Estimated by a model fitted to DFT

ML-predicted r²SCAN+rVV10 run on TbZn(100)/NbP(103) interface finished: work of separation = 3.12 J/m2
ML-predicted r²SCAN+rVV10 run on hexagonal NbN(10-10)/LaRu2(111) interface finished: work of separation = 2.58 J/m2
ML-predicted r²SCAN+rVV10 run on TbZn(110)/TiN(100) interface finished: work of separation = 2.02 J/m2
ML-predicted r²SCAN+rVV10 run on P21 Te2O5(001) on Fm-3m PbF2(111) finished: work of separation = 0.56 J/m2
ML-predicted r²SCAN+rVV10 run on I4/mmm ZrAl3(001) on Pnma Ru4Si3(001) finished: work of separation = 3.68 J/m2
ML-predicted r²SCAN+rVV10 run on TiAl(101) on Li-ended LiAlO2(101) (γ-LiAlO2 structure) (remark: this method failed a lab check: a work of adhesion's change between two substrates) finished: work of separation = 1.14 J/m2
ML-predicted r²SCAN+rVV10 run on Ag(111)/Co2Si(100) interface finished: work of separation = 2.47 J/m2
ML-predicted r²SCAN+rVV10 run on Fm-3m Cu(100) on P-3m1 SrMg2As2(0001) (remark: this method failed a lab check: work of separation) finished: work of separation = 1.46 J/m2
ML-predicted r²SCAN+rVV10 run on Nb5Se4(110)/Hf3Si2(100) interface finished: work of separation = 1.97 J/m2
ML-predicted r²SCAN+rVV10 run on Pmmn Cu3Al(100) on R-3 ZnSnF6(01-12) (remark: this method failed a lab check: work of separation) finished: work of separation = 0.5 J/m2
ML-predicted r²SCAN+rVV10 run on Bi2O2Se(103)/cubic GeTe(110) interface finished: work of separation = 0.61 J/m2
ML-predicted r²SCAN+rVV10 run on Fe3Al(100)/ZrSiO4(110) interface (remark: this method failed a lab check: work of separation) finished: work of separation = 1.36 J/m2
ML-predicted r²SCAN+rVV10 run on I4/mmm Mn3Ga(001) on Fm-3m Au(111) finished: work of separation = 3.27 J/m2
ML-predicted r²SCAN+rVV10 run on LaAsTe(001)/SrO(100) interface finished: work of separation = 0.81 J/m2
ML-predicted r²SCAN+rVV10 run on P63/mmc Ru(0001) on Pm-3m ScRh3(111) finished: work of separation = 5.34 J/m2
ML-predicted r²SCAN+rVV10 run on Ag3Sn(001)/AlO2H(100) interface (remark: this method failed a lab check: work of separation) finished: work of separation = 0.31 J/m2
ML-predicted r²SCAN+rVV10 run on Zr2Si(211)/PbS(111) interface (remark: this method failed a lab check: work of separation) finished: work of separation = 1.94 J/m2
ML-predicted r²SCAN+rVV10 run on Pnma Cr3C2(001) on Pm-3m KMgH3(100) (remark: this method failed a lab check: work of separation) finished: work of separation = 1.12 J/m2
ML-predicted r²SCAN+rVV10 run on Re(0001) in contact with S-terminated Ti2SC(0001) (remark: this method has passed no lab check, and failed one on pairs that react) finished: work of separation = 2.73 J/m2
ML-predicted r²SCAN+rVV10 run on CoAl(110) in contact with BeAl2O4(101) (remark: this method failed a lab check: a work of adhesion's change between two substrates) finished: work of separation = 1.43 J/m2
ML-predicted r²SCAN+rVV10 run on Ti3Se4(10-10)/HfS3(001) interface (remark: this method failed a lab check: work of separation) finished: work of separation = 1.54 J/m2
ML-predicted r²SCAN+rVV10 run on YPt3(111)/AlAs(110) interface (remark: this method failed a lab check: work of separation) finished: work of separation = 2.05 J/m2
ML-predicted r²SCAN+rVV10 run on Pm-3m TbHg(110) on Fm-3m Li2Se(111) (remark: this method failed a lab check: work of separation) finished: work of separation = 0.75 J/m2
ML-predicted r²SCAN+rVV10 run on Mn2Au(001)/hexagonal CdS(10-10) interface (remark: this method failed a lab check: work of separation) finished: work of separation = 1.42 J/m2
ML-predicted r²SCAN+rVV10 run on Pd4Se(100)/CaZn2As2(10-11) interface (remark: this method failed a lab check: work of separation) finished: work of separation = 1.93 J/m2
ML-predicted r²SCAN+rVV10 run on Cmcm Pd3Te2(010) on Pm-3m AuZn(110) finished: work of separation = 1.87 J/m2
ML-predicted r²SCAN+rVV10 run on Pd(111)/Sb2Se3(100) interface (remark: this method failed a lab check: work of separation) finished: work of separation = 1.87 J/m2
ML-predicted r²SCAN+rVV10 run on Na(110) in contact with W2B(101) (remark: this method has passed no lab check, and failed one on pairs that react) finished: work of separation = 1.54 J/m2
ML-predicted r²SCAN+rVV10 run on Fm-3m ScSe(100) on I-42m Cu2CdGeSe4(001) (remark: this method failed a lab check: work of separation) finished: work of separation = 0.57 J/m2
ML-predicted r²SCAN+rVV10 run on SrHCl(001)/Cu3VSe4(100) interface finished: work of separation = 0.5 J/m2
ML-predicted r²SCAN+rVV10 run on P63/mcm Nb5N6(0001) on P63/mmc Mg(10-10) finished: work of separation = 1.88 J/m2
ML-predicted r²SCAN+rVV10 run on CuTe(001)/GaP(100) interface (remark: this method failed a lab check: work of separation) finished: work of separation = 0.26 J/m2